Approximate values from a learned model for real and hypothetical materials (not first-principles results).

Within ML-DFT-r2SCAN, TiMn<sub>2</sub>S<sub>4</sub> [Cm, No. 8] is found to have an estimated VBM–CBM gap of 0.00 eV.